Machine-learning estimates, not calculations

| formula | method | remark | work of separation W<sub>sep</sub> [J m⁻²] |
|---|---|---|---|
| I4/mcm Cr<sub>5</sub>B<sub>3</sub> (101)/I-42d CaGeN<sub>2</sub> (001) stack | ML-estimated r2SCAN+rVV10 | this method failed a lab check: work of separation | 3.34 |
| P-3m1 Sc<sub>2</sub>C (0001)/Fm-3m CaTe (100) stack | ML-estimated r2SCAN+rVV10 | this method failed a lab check: work of separation | 1.01 |
| Fm-3m Yb (110)/Pmmn Cu<sub>3</sub>Sn (100) stack | ML-estimated r2SCAN+rVV10 | - | 2.05 |
| Fm-3m Rh(100) on R3m KNO3(11-20) | ML-estimated r2SCAN+rVV10 | this method failed a lab check: work of separation | 0.77 |
| Cmcm ZrSi<sub>2</sub> (021)/I4<sub>1</sub>/amd ThCl<sub>4</sub> (100) stack | ML-estimated r2SCAN+rVV10 | this method failed a lab check: work of separation | 0.32 |
| Fm-3m ZrC (100)/I4/mmm Sr<sub>4</sub>P<sub>2</sub>O (001) stack | ML-estimated r2SCAN+rVV10 | this method failed a lab check: work of separation | 0.81 |
| Pm-3m ScAl<sub>3</sub> (100)/F-43m InP (110) stack | ML-estimated r2SCAN+rVV10 | this method failed a lab check: work of separation | 1.38 |
| R-3m Sr<sub>2</sub>NI (0001)/P4/mmm K<sub>2</sub>PdCl<sub>4</sub> (100) stack | ML-estimated r2SCAN+rVV10 | - | 0.13 |
| Pm-3n Mo<sub>3</sub>Si (100)/Im-3m K (100) stack | ML-estimated r2SCAN+rVV10 | - | 1.1 |
| P63/mmc LiO(10-12) on P63/mmc MoTe2(0001) | ML-estimated r2SCAN+rVV10 | - | 0.38 |
| Pmmn Cu<sub>3</sub>Ge (001)/P6<sub>2</sub>22 TaGe<sub>2</sub> (10-10) stack | ML-estimated r2SCAN+rVV10 | - | 2.41 |
| Fd-3m HfW<sub>2</sub> (111)/Pm-3m LaCd (100) stack | ML-estimated r2SCAN+rVV10 | - | 3.08 |
| film of Mg (0001) on NiSi (210) | ML-estimated r2SCAN+rVV10 | this method has passed no lab check, and failed one on pairs that react | 2.2 |
| Pnnm InS (100)/P2<sub>1</sub>3 RuSi (110) stack | ML-estimated r2SCAN+rVV10 | - | 1.28 |
| P4<sub>2</sub>/mnm MnO<sub>2</sub> (110)/F-43m InP (100) stack | ML-estimated r2SCAN+rVV10 | - | 1.45 |
| C2/m TaAs<sub>2</sub> (20-1)/P6/mmm VB<sub>2</sub> (10-12) stack | ML-estimated r2SCAN+rVV10 | - | 2.98 |